A fitted model's guesses (not calculations)

HfO2–Lu2O3–Al2O3 glass (87.6 mol% HfO2, 9.6 mol% Lu2O3, 2.8 mol% Al2O3) by ML-r2SCAN+rVV10 (remark: a learned potential made the glass) → energy of formation -3.7 eV atom⁻¹
amorphous Co91Si9 oxide by ML-r2SCAN+rVV10 (remark: a learned potential made the glass) → energy of formation -1.7 eV atom⁻¹
amorphous Ge18In8Se74 by ML-r2SCAN+rVV10 (remark: a learned potential made the glass) → energy of formation -0.2 eV atom⁻¹
amorphous Sb66La18Cu16 oxide by ML-r2SCAN+rVV10 (remark: a learned potential made the glass) → energy of formation -1.9 eV atom⁻¹
B2O3–SiO2–Al2O3–La2O3 glass (62.1 mol% B2O3, 27.6 mol% SiO2, 5.2 mol% Al2O3, 5.2 mol% La2O3) by ML-r2SCAN+rVV10 (remark: a learned potential made the glass) → energy of formation -2.7 eV atom⁻¹
Al0.8Te0.1Hf0.1O0.77N0.56 glass by ML-r2SCAN+rVV10 (remark: a learned potential made the glass) → energy of formation -2.3 eV atom⁻¹
glassy Ta82Ge16Sb2 (at.%) by ML-r2SCAN+rVV10 (remark: a learned potential made the glass) → energy of formation 0.0 eV atom⁻¹
Ge20As19Se61 glass (at.%) by ML-r2SCAN+rVV10 (remark: a learned potential made the glass) → energy of formation -0.1 eV atom⁻¹
amorphous Nb58Sb42 oxide by ML-r2SCAN+rVV10 (remark: a learned potential made the glass) → energy of formation -2.3 eV atom⁻¹
Sn19Se81 glass (at.%) by ML-r2SCAN+rVV10 (remark: a learned potential made the glass) → energy of formation -0.1 eV atom⁻¹
Si10C78O12 glass (at.%, density 2.686 g/cm³) by ML-r2SCAN+rVV10 (remark: a learned potential made the glass) → energy of formation 0.1 eV atom⁻¹
Ge13Sb82Te5 glass (at.%) by ML-r2SCAN+rVV10 (remark: a learned potential made the glass) → energy of formation 0.1 eV atom⁻¹
In7Ga5As54Se34 glass (at.%) by ML-r2SCAN+rVV10 (remark: a learned potential made the glass) → energy of formation -0.1 eV atom⁻¹
B16C54H30 glass (density 2.004 g/cm³) by ML-r2SCAN+rVV10 (remark: a learned potential made the glass) → energy of formation 0.2 eV atom⁻¹
Ni19Si58N23 glass (at.%) by ML-r²SCAN (remark: a learned potential made the glass) → energy of formation -0.2 eV atom⁻¹
amorphous Lu58Hf42 oxynitride with 50% N by ML-r2SCAN+rVV10 (remark: a learned potential made the glass) → energy of formation -2.7 eV atom⁻¹